{"compound": "Ni14PdCu", "space_group": "Amm2", "system": "(111) surface", "method": "ML-r2SCAN", "work function [eV]": 4.8}
{"compound": "Cr5Fe15Si2Te6I32", "space_group": "P2_1/c, #14", "system": "(001)-oriented surface", "method": "ML-RPBE", "adsorption energy of Cl by RPBE [eV]": -0.2}
{"compound": "Zr4Au3", "space_group": "I4/mmm, #139", "method": "ML-r2SCAN", "bulk modulus [GPa]": 134}
{"compound": "a-SiO2 with a W3Mo overlayer", "method": "ML-r2SCAN", "remark": "a learned potential made the glass; this method failed a lab check", "effective work function [eV]": 4.1}
{"compound": "PbSe2", "space_group": "R-3m, #166", "system": "(01-18)-oriented surface", "method": "ML-r2SCAN+rVV10", "surface energy [J/m²]": 0.3}
{"compound": "CuHg2GaS4", "space_group": "I-4, #82", "system": "Si substituting for Ga, at the chemical potential limit most favorable to the defect", "method": "ML-r2SCAN with HSE06 band edges", "remark": "further charges may be stable", "formation energy with Fermi level in mid gap [eV]": -0.1}
{"compound": "La2NdCuAl2O9", "space_group": "P2/c, #13", "method": "ML-r2SCAN", "remark": "4f levels left out", "predicted band gap [eV]": 0.8}
{"compound": "GaAlO3", "space_group": "Pna2_1, #33", "system": "Cr substituting for Al", "method": "ML-r2SCAN with HSE06 band edges", "remark": "further charges may be stable", "transition level above valence band (+1/0) [eV]": 2.7}
{"compound": "Y10Tl3Te2Pb", "space_group": "P-6m2", "method": "ML-r2SCAN", "bulk modulus [GPa]": 60}
{"compound": "CsNpF6", "space_group": "R-3, #148", "method": "ML-r2SCAN+rVV10", "hole mass [m_e]": 46}
{"compound": "Si–La–Y–Ti–O glass (16.6 at.% Si, 11.6 at.% La, 5.1 at.% Y, 2.9 at.% Ti and 63.9 at.% O)", "method": "ML-HSE06", "remark": "a learned potential made the glass", "predicted gap with tail states [eV]": 5.0}
{"compound": "Y6CSe5", "space_group": "Pmmm, #47", "method": "ML-r2SCAN, quasi-harmonic to first order", "mean linear thermal expansion at 300 K by r2SCAN [10⁻⁶/K]": 11}
{"compound": "InAs/GaAs1−xSbx (x = 0.125) heterostructure on InP(001)", "method": "ML-HSE06 + spin-orbit coupling", "remark": "this method failed a lab check", "electron barrier from the first layer into the second [eV]": 0.4}
{"compound": "I4/m Ti5Te4(100) on Fm-3m Na2Se(111)", "method": "ML-r2SCAN+rVV10 with HSE06 band edges", "remark": "this method failed a lab check", "electron barrier [eV]": 1.5}
{"compound": "La2OS2", "space_group": "Cmc2_1, #36", "system": "(100)-oriented surface, from the bulk band edges", "method": "ML-r2SCAN+U", "ionization energy [eV]": 5.0}
{"compound": "Mo", "space_group": "Im-3m", "system": "dilute Cr solute", "method": "ML-r2SCAN", "heat of solution from its element [eV]": 0.2}
{"compound": "P63/mmc Zr2InN(0001) on Pnma K2SO4(100)", "method": "ML-r2SCAN+rVV10 with HSE06 band edges", "remark": "this method failed a lab check", "electron barrier [eV]": 2.2}
{"compound": "Ag(110)/single-layer ZrSe2 contact", "method": "ML-r2SCAN+rVV10", "unrelaxed work of separation [J/m²]": 0.9}
{"compound": "La8Y4Bi12Pb3Se3", "space_group": "R-3m, #166", "method": "ML-r2SCAN+rVV10", "bulk modulus [GPa]": 56}
{"compound": "Zr2Co6B", "space_group": "R-3m, #166", "method": "ML-r2SCAN", "phonon-limited resistivity at 300 K [μΩ cm]": 45}
{"compound": "Zr2YAl", "space_group": "P4/mmm, #123", "system": "(203)-oriented surface", "method": "ML-PBEsol", "work function [eV]": 3.5}
{"compound": "FeY", "space_group": "P6_3/mmc, #194", "system": "(10-10)-oriented surface", "method": "ML-r2SCAN", "work function [eV]": 2.9}
{"compound": "InxAl1−xP (x = 0.625)/Hg0.1875Zn0.1875Mg0.625S0.625Se0.375 heterostructure on Si(110)", "method": "ML-HSE06 + spin-orbit coupling", "remark": "this method failed a lab check", "hole barrier from the first layer into the second [eV]": 1.0}
{"compound": "CsTi5Zr2C8", "space_group": "R-3m, #166", "method": "ML-r2SCAN", "shear modulus [GPa]": 88}